Approximate values from a learned model for possibly hypothetical materials

Compound; Symmetry; Theory; Result
tetragonal W2InSr4LiO12; P4/mmm; ML-r2SCAN+U; low-frequency dielectric constant 38.0
monoclinic Sb2Ti3O9; C2/c; ML-r2SCANh; optical dielectric constant 5.53